Values estimated by a neural network for known or invented materials (not first-principles results).

- P42/mnm TaO2(100) on P41212 SiO2(101): ML-r2SCAN+rVV10 with HSE06 band edges (remark: this method failed a lab check) n-SBH 2.62 eV
- Ti4H6CdClN2O4P [P-1, triclinic]: ML-r2SCAN+rVV10 effective mass (holes) 7.8 m_0
- NaThO3Cl [P2_1/m, monoclinic]: ML-r2SCAN formation energy per atom -2.81 eV per atom
- ZnAl14SiN16 [Pmm2, orthorhombic]: ML-r2SCANh estimated electronic band gap 5.01 eV
- Pt2CrP6 [P2_12_12_1, orthorhombic]: ML-HSE06 estimated electronic band gap 0.35 eV
- Pr7NdC4I8 [P-1, triclinic]: ML-r2SCAN and r2SCAN+rVV10 static dielectric constant ε_0 15.8
- Hf2In2Se2O11 [P-1, triclinic]: ML-r2SCAN (remark: without LO-TO splitting) highest optical phonon frequency at Γ 871 cm⁻¹
- Ni [P6_3/mmc, hexagonal], dilute-limit Ti incorporation: ML-r2SCAN enthalpy of solution from the pure element -1.48 eV
- orthorhombic CsAgCl2: ML-HSE06 estimated electronic band gap 3.75 eV
- Nd2C2Te [C2/c, monoclinic]: ML-r2SCAN bulk modulus B_0 68 GPa
- HgSb2 [P-1, triclinic]: ML-r2SCAN G 11.5 GPa
- Zr2Si(001) [I4/mcm]/ZnAl2S4(100) [Fd-3m] interface: ML-r2SCAN+rVV10 with HSE06 band edges (remark: this method failed a lab check) n-SBH 0.93 eV
- a-W-Mo (39 at.% Mo, balance W): ML-r2SCAN (remark: a learned potential made the glass; the modulus is about 15% above a fully relaxed glass's) Young's modulus 208 GPa
- Sr3FeMoO7 [I4mm, tetragonal]: ML-r2SCAN+U electron effective mass 1.30 m_0
- Fr3Sb2Cl9 [P-3m1, trigonal]: ML-r2SCAN+rVV10 estimated electronic band gap 2.50 eV
- Ag2Cr3TaS8 [R-3m]: ML-r2SCAN effective mass (holes) 0.93 m_0
- I-42d AgAlTe2(101) on P63/mmc PtSb(10-10): ML-r2SCAN+rVV10 (remark: this method failed a lab check) work of separation W_sep 0.75 J/m²
- ZnMn2F6 [P4_2/mnm, tetragonal], (100) slab, from the bulk band edges: ML-HSE06 ionisation energy 8.09 eV
- β-Ga1.5In0.5O3/β-Ga1.25Al0.75O3 heterojunction grown on β-Al0.75Ga1.25O3(−201): an ML model of a dielectric-dependent hybrid + spin-orbit coupling (remark: this method failed a lab check) ΔE_v (β-In0.5Ga1.5O3 relative to β-Al0.75Ga1.25O3) 0.50 eV
- Si40C39 [I-4, tetragonal]: ML-HSE06 estimated electronic band gap 2.31 eV
- TlBe2F5 [C2/c, monoclinic], (112) slab: ML-r2SCAN surface energy γ 0.25 J/m²
- Sb2OSe2 [Cmc21], (010) surface: ML-r2SCAN ionisation energy 5.11 eV
- SnBAsO5 [P3_1, trigonal]: ML-r2SCAN formation energy per atom -1.76 eV per atom
- PtSn2 on a N-terminated diamond(111) substrate: ML-r2SCAN with HSE06 band edges (remark: this method failed a lab check) n-SBH 0.63 eV